Calculated results with some random noise added

| Crystal | Space group | System | Functional | Remark | Result |
|---|---|---|---|---|---|
| monoclinic HfO2 | - | S on O's site next to interstitial Cu | approximate HSE06 | a level of S_O–Cu_i may be missing | fixed-charge binding energy for S_O(+2) + Cu_i(+2) → S_O–Cu_i(+4) -0.89 eV |
| monoclinic ZrO2 | - | complex of Ge at a Zr site and Si in place of one Zr atom | approximate HSE06 | - | transition level above valence band (+1/0) 0.72 eV |
| HfZrO4 | Pc | 1NN complex of substitutional Y on the Zr site with the Al-on-Hf substitution, an ordered alloy | approximate HSE06 | - | Fermi-level-dependent binding energy at mid-gap 0.06 eV |
| SiC | P63mc | Sn migration by the interstitial mechanism, 4H, charge 0 | approximate r2SCAN | r2SCAN's barrier changed by +0.55 eV from the smaller supercell to the larger, so it may not be converged in the cell's size | energy barrier for diffusion (excluding formation) (within the (0 0 1) plane) 2.81 eV |
| corundum (Al2O3) | - | N at a site normally held by O with one Ga atom in place of a host Al atom as its nearest neighbour | approximate HSE06 | - | binding energy (positive if they attract) (Ga_Al(0) + N_O(+1) → Ga_Al–N_O(+1)) 0.04 eV |
| beta-Ga2O3 | C2/m | extra O atom between lattice sites as a nearest neighbour of one Zr atom in place of a host Ga atom | approximate HSE06 | - | binding energy associated with Zr_Ga(+1) + O_i(0) → Zr_Ga–O_i(+1) 0.58 eV |
| α-quartz SiO2 | - | complex of a N_O substitution and substitutional zirconium on the silicon sublattice | approximate HSE06 | - | location of ε(+2/+1) above the valence band edge 1.07 eV |
| wurtzite AlN | - | empty Al lattice site with Y substituting for Al as its nearest neighbour | approximate HSE06 | Y_Al–v_Al can rearrange into a lower defect; v_Al can rearrange into a lower defect | binding energy (positive if they attract) (Y_Al(0) + v_Al(-1) → Y_Al–v_Al(-1)) 0.49 eV |